Output of a DFT surrogate for possibly hypothetical materials (not first-principles results).

Ti₆InS₂ (space group P-62m) by ML-r2SCAN meta-GGA → minimum plasma frequency 1.77 eV
Ru₂Rh₃Pt₄ (space group C2/m) by ML-r2SCAN meta-GGA → minimum plasma frequency 4.84 eV